Machine-learning estimates (not calculations).

ML-r²SCAN+rVV10 run on Tl2LaN3 [C2/m] finished: zero point energy = 44.4 meV/atom
ML-r²SCAN run on Ni8Zr [I4/mmm] finished: zero point energy = 36.0 meV/atom
ML-r²SCAN run on NaGeBO4 [I-4] finished: zero point energy = 91 meV/atom
ML-r²SCAN run on CaCu2O4 [Pmna] finished: zero point energy = 68.5 meV/atom
ML-r²SCAN+rVV10 run on Ge2PS12Sb3 [R3] finished: zero point energy = 40.0 meV/atom
ML-r²SCAN+rVV10 run on Zn3BeSe4 [P-43m] finished: zero point energy = 36.0 meV/atom
ML-r²SCAN run on CSiTa3 [Cmcm] finished: zero point energy = 52.5 meV/atom
ML-r²SCAN+U run on CrGaMgO4 [Imma] finished: zero point energy = 76 meV/atom
ML-r²SCAN+U run on Mg2Mn3O8 [P6_3mc] finished: zero point energy = 80 meV/atom
ML-r²SCAN+U+rVV10 run on Cr2LaO8Sc [P1] finished: zero point energy = 69.3 meV/atom
ML-r²SCAN run on Ba7Al2Bi7B7S31 [Cmc21] finished: zero point energy = 45.6 meV/atom
ML-r²SCAN run on La2N8PrTa3 [P3m1] finished: zero point energy = 61.6 meV/atom